Estimates, from a fitted model

Columns: ML-estimated electron affinity [electron-volts]; ML-estimated characteristic Debye temperature [K]
BaNaIn2Sb3: 3.2 170
SrMg3Cr3O13: 4.6 450
Rb3BSbHS4: 2.1 160
Zn0.7Sn1.3N2: 4.5 440